ML-r2SCAN gives an ordered In0.5Ga0.5Sb(100) slab (P-4m2) (from the bulk band edges) an EA of 4.5 eV. ML-r2SCAN predicts that a Be2Cs9Cu3H19(110) slab (I4/mcm) (from the bulk band edges) has an EA of 1.3 eV. ML-HSE06 predicts that a GePdZr(210) slab (F-43m) (from the bulk band edges) has an EA of 3.5 eV. ML-r2SCAN+U gives an Ag2F7GaSr(110) slab (Imma) (from the bulk band edges) an EA of 4.2 eV. ML-HSE06 predicts that a MoO6Sr2V(131) slab (Fmm2) (from the bulk band edges) has an EA of 3.0 eV. ML-HSE06 gives an Al5Ho3O12(110) slab (Ia-3d) (from the bulk band edges) (remark: 4f levels left out) an EA of 1.5 eV. ML-HSE06 predicts that a CdCl2(331) slab (Fm-3m) (from the bulk band edges) has an EA of 4.0 eV. ML-r2SCAN+U predicts that a Mn2O12Y5(010) slab (P1) (from the bulk band edges) has an EA of 4.3 eV. ML-r2SCAN predicts that a Mg6O8Si(10-10) slab (P6_3mc) (from the bulk band edges) has an EA of 0.7 eV. ML-HSE06 gives the (101) surface of BeMgSn2As4 (I-42m) (from the bulk band edges) an EA of 4.2 eV. ML-HSE06 gives an AgN3Zr2(010) slab (Pnma) (from the bulk band edges) an EA of 2.6 eV. ML-HSE06 gives a CoC4Li2H4Cl2(010) slab (P-1) (from the bulk band edges) an EA of 3.3 eV. ML-HSE06 gives the (100) surface of Gd(SeO4)Cl (P21/c) (from the bulk band edges) an EA of 4.2 eV. ML-HSE06 gives an ordered Cd0.25Zn0.75Te(100) slab (P-43m) (from the bulk band edges) an EA of 3.4 eV. ML-r2SCAN gives an O7TiV2(100) slab (Pa-3) (from the bulk band edges) an EA of 6.6 eV. ML-r2SCAN+rVV10 predicts that the (110) surface of Nb2Se9 (C2/c) (from the bulk band edges) has an EA of 4.1 eV.